Machine-learning estimates, not calculations

* Si-I, single Pd atom replacing Si directly beside interstitial C: surrogate HSE06 neutral complex dissociation energy 1.6 eV
* polar orthorhombic HfO2, extra, interstitial N atom beside Sn at a Hf site: surrogate HSE06 binding energy associated with Sn_Hf(0) + N_i(+1) → Sn_Hf–N_i(+1) 0.27 eV
* corundum (Al2O3), Sn_Al-H_i pair: ML-predicted HSE06 binding energy (positive if they attract) (Sn_Al(+1) + H_i(-1) → Sn_Al–H_i(0)) 1.74 eV
* rutile TiO2, Fe_Ti-Ni_i complex: ML-predicted HSE06 (remark: shallow levels aren't counted) location of ε(0/-1) above the valence band edge 2.86 eV
* GaSb in F-43m, Br atom at an interstitial site with charge -1, zinc-blende: ML-HSE06 energy barrier for diffusion (excluding formation) 1 eV
* 2H-AlN, Zn_Al-Zn_Al pair: estimated HSE06 (remark: shallow levels aren't counted) ε(-1/-2) above the valence band maximum 1.76 eV
* zinc-blende ZnTe, 1NN complex of N at a site normally held by Te with the F_i defect: ML-estimated HSE06 (remark: shallow levels aren't counted) 0/-2 level relative to the VBM 0.78 eV
* monoclinic ZrO2, Ga_Zr substitutional defect and the Ga_O substitutional defect on neighbouring sites: surrogate HSE06 (remark: shallow levels aren't counted) position of the +2/0 level above the VBM 3.02 eV
* 4H-SiC, Ge on Si's site next to Ru on C's site: estimated HSE06 reaction energy gain for Ge_Si(0) + Ru_C(+2) → Ge_Si–Ru_C(+2) 0.22 eV
* α-quartz SiO2, Be_Si-F_O complex: ML-estimated HSE06 energy released by the reaction Be_Si(-1) + F_O(+1) → Be_Si–F_O(0) 2.94 eV
* bulk hexagonal BN, C_B substitutional defect with substitutional Mg on the B site as its nearest neighbour: ML-predicted HSE06 binding energy (attraction positive) for C_B(+1) + Mg_B(0) → C_B–Mg_B(+1) 1.13 eV
* zinc-blende GaP, extra N atom between lattice sites as a nearest neighbour of substitutional Na on the Ga site: ML-HSE06 energy lowering upon pairing, Na_Ga(-1) + N_i(0) → Na_Ga–N_i(-1) 1.29 eV
* SnO2 in P42/mnm, Y migration by the vacancy mechanism, rutile, on Sn's site, paired with a vacancy of Sn, charge -5: ML-HSE06 long-range migration barrier 2.61 eV
* bixbyite Sc2O3, nearest-neighbor pair of titanium on the scandium site and magnesium substituting for scandium: estimated HSE06 binding energy for Mg_Sc(-1) + Ti_Sc(-1) → Mg_Sc–Ti_Sc(-2) -0.18 eV
* Y3Al5O12 in Ia-3d, Cl(O) diffusing via V(O) in the +1 charge state, garnet: ML-estimated HSE06 diffusion barrier 3.71 eV
* β-Si3N4, Ag on Si's site next to Mg on Si's site: ML-estimated HSE06 binding energy (positive if they attract) (Fermi level at the conduction band's bottom) -2.34 eV